According to ML-r2SCAN+rVV10 with HSE06 band edges, the NbRh3 (100) (Pm-3m)/PdP2O6 (210) (Pmna) interface (remark: this method failed a lab check) has an n-type Schottky barrier of 2.40 eV. According to ML-r2SCAN+rVV10 with HSE06 band edges, Pm-3m NiAl(110) on P-4m2 AlGaAs2(112) [zincblende (110)] (remark: this method failed a lab check) has an n-type Schottky barrier of 0.71 eV. At the ML-r2SCAN+rVV10 with HSE06 band edges level, the dimolybdenum nitride (001) (I4_1/amd)/molybdenum disulfide (0001) (P6_3/mmc) interface (remark: this method failed a lab check) shows an n-type Schottky barrier of 0.45 eV. At the ML-r2SCAN+rVV10 with HSE06 band edges level, the chromium monoboride (111) (Cmcm)/molybdenum ditelluride (0001) (P6_3/mmc) interface (remark: this method failed a lab check) shows an n-type Schottky barrier of 0.39 eV. According to ML-r2SCAN+rVV10 with HSE06 band edges, the LaCuO3 (10-14) (R-3c)/silver aluminum sulfide (103) (I-42d) interface (remark: this method failed a lab check) has an n-type Schottky barrier of 2.40 eV. According to ML-r2SCAN+rVV10 with HSE06 band edges, the manganese bismuth (10-10) (P6_3/mmc)/Ca3BiN (110) (Pm-3m) interface (remark: this method failed a lab check) has an n-type Schottky barrier of 0.95 eV. At the ML-r2SCAN+rVV10 with HSE06 band edges level, the molybdenum dioxide (100) (P4_2/mnm)/silica (001) (I-42d) interface (remark: this method failed a lab check) shows an n-type Schottky barrier of 3.90 eV. At the ML-r2SCAN+rVV10 with HSE06 band edges level, the V2GaC (0001) (P6_3/mmc)/barium bismuthate (001) (C2/m) interface (remark: this method failed a lab check) shows an n-type Schottky barrier of 0.01 eV.